Estimated by a model fitted to DFT

surrogate HSE06 gives a $\mathrm{I_{O}}$-$\mathrm{Lu_{Zr}}$ pair in monoclinic ZrO$_2$ a pair binding energy for Fermi level at the host's own trapped hole's level (> 0 is attractive) of 1.09 eV.